At the ML-r2SCAN+rVV10 level, triclinic Mg3Zn3Ga4Te12 (space group P1) shows a highest phonon frequency ω_max of 285 cm⁻¹.
At the ML-r2SCAN level, orthorhombic La2RuSbO7 (space group Imma) shows a highest phonon frequency ω_max of 709 cm⁻¹.
At the ML-r2SCAN+rVV10 level, monoclinic Fr2CeBr4Cl2 (space group C2/m) shows a highest phonon frequency ω_max of 287 cm⁻¹.
At the ML-r2SCAN+rVV10 level, MgCdTeSe (space group R3m) shows a highest phonon frequency ω_max of 293 cm⁻¹.
At the ML-r2SCAN level, hexagonal Nd3AlMgSe7 (space group P6_3) shows a highest phonon frequency ω_max of 399 cm⁻¹.
At the ML-r2SCAN level, cubic CuGaCr4S8 (space group P23) shows a highest phonon frequency ω_max of 403 cm⁻¹.
At the ML-r2SCAN+rVV10 level, cubic CsTl2Sn3Cl11 (space group Fm-3m) shows a highest phonon frequency ω_max of 257 cm⁻¹.
According to ML-r2SCAN, cubic LiBaN (space group P2_13) has a highest phonon frequency ω_max of 573 cm⁻¹.
At the ML-r2SCAN level, orthorhombic YLaGa (space group Pnma) shows a highest phonon frequency ω_max of 172 cm⁻¹.
At the ML-r2SCAN+rVV10 level, Cd4TeSe2O (space group I-42m) shows a highest phonon frequency ω_max of 406 cm⁻¹.
According to ML-r2SCAN+U, orthorhombic rubidium strontium fluoride (RbSrF3) (space group Pnma) has a highest phonon frequency ω_max of 417 cm⁻¹.
At the ML-r2SCAN level, monoclinic La2AgF8 (space group C2/m) shows a highest phonon frequency ω_max of 518 cm⁻¹.
According to ML-r2SCAN+rVV10, monoclinic KCrAgS2O2 (space group P2/c) has a highest phonon frequency ω_max of 992 cm⁻¹.
According to ML-r2SCAN, CsRbNaFeF6 (space group R-3m) has a highest phonon frequency ω_max of 541 cm⁻¹.
According to ML-r2SCAN, TaCo5S8 (space group F-43m) has a highest phonon frequency ω_max of 425 cm⁻¹.
According to ML-r2SCAN, SrNH (space group Pnma) has a highest phonon frequency ω_max of 3500 cm⁻¹.
At the ML-r2SCAN+rVV10 level, monoclinic TaAl3Br14 (space group Cc) shows a highest phonon frequency ω_max of 457 cm⁻¹.
According to ML-r2SCAN, monoclinic LaSc3S6 (space group P2_1/m) has a highest phonon frequency ω_max of 391 cm⁻¹.
According to ML-r2SCAN+rVV10, monoclinic C4H4ClN2NaO3 (space group C2/c) has a highest phonon frequency ω_max of 3496 cm⁻¹.
According to ML-r2SCAN+rVV10, orthorhombic LaAgTe2 (space group Amm2) has a highest phonon frequency ω_max of 164 cm⁻¹.
According to ML-r2SCAN, rhombohedral CaC2Te2N2 (space group R3c) has a highest phonon frequency ω_max of 2119 cm⁻¹.
At the ML-r2SCAN+rVV10 level, monoclinic Sc2VTe4 (space group Cm) shows a highest phonon frequency ω_max of 262 cm⁻¹.
According to ML-r2SCAN, monoclinic LiCrO3Cl (space group P2_1/c) has a highest phonon frequency ω_max of 1090 cm⁻¹.
At the ML-r2SCAN level, tetragonal Nb8Cr (space group I4/mmm) shows a highest phonon frequency ω_max of 248 cm⁻¹.
According to ML-r2SCAN+rVV10, triclinic Sb6H12MnN8O4 (space group P-1) has a highest phonon frequency ω_max of 3631 cm⁻¹.
At the ML-r2SCAN+rVV10 level, Cs5ZnCoBr9 (space group P-1) shows a highest phonon frequency ω_max of 218 cm⁻¹.
At the ML-r2SCAN level, orthorhombic Cu2Cr3GeS8 (space group Pmna) shows a highest phonon frequency ω_max of 392 cm⁻¹.
According to ML-r2SCAN, orthorhombic TlTaTcO6 (space group Ima2) has a highest phonon frequency ω_max of 911 cm⁻¹.
According to ML-r2SCAN, SrIr2In9 (space group P6/mmm) has a highest phonon frequency ω_max of 223 cm⁻¹.
According to ML-r2SCAN, tetragonal Hf4O5N2 (space group I4cm) has a highest phonon frequency ω_max of 825 cm⁻¹.
According to ML-r2SCAN, rhombohedral Fr2RaP2O6 (space group R-3m) has a highest phonon frequency ω_max of 1104 cm⁻¹.
At the ML-r2SCAN level, tetragonal Hg2GeSiBr4 (space group I-4) shows a highest phonon frequency ω_max of 449 cm⁻¹.